# Approximate values from a learned model for possibly hypothetical materials

an ML model of a learned potential run on Y2O3-TiO2-SiO2-MgO glass (molar ratio 22.7:45.4:19.6:12.3) finished: density = 4.33 g/cm³
an ML model of a learned potential run on Si0.66Y0.34O1.31N0.35 glass finished: density = 3.51 g/cm³
an ML model of a learned potential run on Se47As24Ge16Te13 glass finished: density = 4.37 g/cm³
an ML model of a learned potential run on Al2O3-MgO-SiO2-TiO2 glass (molar ratio 39.9:35:19.6:5.6) finished: density = 2.80 g/cm³
an ML model of a learned potential run on Ta2O5-GeO2-SrO-Y2O3 glass (molar ratio 48.5:36.4:12.1:3) finished: density = 5.85 g/cm³
an ML model of a learned potential run on amorphous Ge18Si8Se74 finished: density = 3.68 g/cm³
an ML model of a learned potential run on amorphous Al51Si39Y10 oxide finished: density = 2.84 g/cm³
an ML model of a learned potential run on amorphous As35S17Te48 finished: density = 4.91 g/cm³
an ML model of a learned potential run on La0.5Si0.45Ti0.05O0.97N0.52 glass finished: density = 4.90 g/cm³
an ML model of a learned potential run on amorphous La44Si31Y25 oxide finished: density = 5.02 g/cm³
an ML model of a learned potential run on Si0.79Al0.21O1.01N0.59 glass finished: density = 2.67 g/cm³
an ML model of a learned potential run on Si0.78Ta0.22O1.21N0.6 glass finished: density = 3.82 g/cm³